{"compound": "Nb4N5 deposited on β-Ga2O3 (-201)", "method": "ML-r2SCAN with HSE06 band edges", "remark": "this method failed a lab check", "ΦBn [eV]": 0.03}
{"compound": "CuTe on BAs(001)", "method": "ML-r2SCAN with HSE06 band edges", "remark": "this method failed a lab check", "ΦBn [eV]": 1.30}
{"compound": "MoAl5 deposited on c-BN (110)", "method": "ML-r2SCAN with HSE06 band edges", "remark": "this method failed a lab check", "ΦBn [eV]": 2.66}
{"compound": "Ca2N on Ge(110)", "method": "ML-r2SCAN with HSE06 band edges", "remark": "this method failed a lab check", "ΦBn [eV]": 0.64}
{"compound": "Ti3Au on InGaP2(110)", "method": "ML-r2SCAN with HSE06 band edges", "remark": "this method failed a lab check", "ΦBn [eV]": 0.80}
{"compound": "ScAu on SiGe(001)", "method": "ML-r2SCAN with HSE06 band edges", "remark": "this method failed a lab check", "ΦBn [eV]": 0.30}
{"compound": "ScRu deposited on ZnS (110)", "method": "ML-r2SCAN with HSE06 band edges", "remark": "this method failed a lab check", "ΦBn [eV]": 0.99}
{"compound": "ZrBi deposited on AlGaN2 (0001)", "method": "ML-r2SCAN with HSE06 band edges", "remark": "this method failed a lab check", "ΦBn [eV]": 1.25}